Throughout this document, values are a machine-learned model's estimates of what the named functional would produce, not calculations or measurements. Some random noise has been added.

ML-estimated HSE06 hybrid DFT binding energy of the added interstitial for a single Al interstitial bound to a single SbV defect in diamond cubic Si (Fd-3m) (remark: all defects neutral): about 5.4 eV.
This section concerns W substituting for Mo immediately neighbouring an adsorbed Fe atom in ML MoSe₂, whose association energy (energy released on pairing, with all species neutral) in ML-estimated HSE06 hybrid DFT is 1.0 eV.
Evaluating the interfacial work of separation for Rh (111) deposited over 3/4 ML of C on LiF (110) (remark: this method failed a lab check: a work of adhesion's change between two substrates) with ML-estimated r²SCAN+rVV10 gives 0.56 J m-2.
The entry for a film of Ta (110) on tetragonal zirconia-type ZrO₂ (101) with 1 ML of C at the interface (remark: not checked against measurements) records the ML-estimated r2SCAN meta-GGA work of adhesion (energy per area to part the interface into relaxed surfaces, leaving the impurity where the energy is lower) as 0.4 J m-2.
Within the ML-estimated r2SCAN meta-GGA approximation, the relaxed adhesion energy (work per area to split the interface, minimized over which surface keeps the impurity) for Ag (001) bonded to W₂C (111) with 0.67 ML of P in between (remark: not checked against measurements) takes the value 1.0 J m-2.
Within the ML-estimated r2SCAN meta-GGA approximation, the dopant segregation energy (best interface site relative to the semiconductor interior, negative if the interface is preferred) for Y₃Si₅ on Ge (100) with the Li_i defect at the interface (remark: an idealized interface) takes the value -1.0 eV.
The entry for the Mo₂C/SiGe (100) interface with an extra Fe atom between lattice sites (remark: an idealized interface) records the ML-estimated r2SCAN meta-GGA segregation energy per atom (most stable interface position minus a position inside the semiconductor) as -2.60 eV.
At the ML-estimated r²SCAN+rVV10 level, the relaxed interfacial work of separation for Cr (110)/MgO (001) with 1.3e15 B atoms per square centimetre between film and substrate (remark: this method failed a lab check: a work of adhesion's change between two substrates) is about 0.75 J m-2.
For one Ti atom in an interstitial position placed at the ScP-on-Si (100) interface (remark: an idealized interface), the interfacial segregation energy at the ML-estimated r2SCAN meta-GGA level of theory is -0.16 eV.
